Values estimated by a neural network (not simulated directly)

Formula	Space group	Method	Bandgap (r2SCAN, SOC included) [eV]
RbNa$_{2}$VO$_{4}$	I-42m, no. 121	ML-r2SCAN with spin–orbit coupling	4.24
RbMgSr$_{3}$F$_{9}$	P-6c2, no. 188	ML-r2SCAN with spin–orbit coupling	7.32
Ag$_{2}$BeGeSe$_{4}$	I-4, no. 82	ML-r2SCAN with spin–orbit coupling	1.08
Sr$_{15}$H$_{16}$N$_{4}$O	P-1, no. 2	ML-r2SCAN with spin–orbit coupling	2.17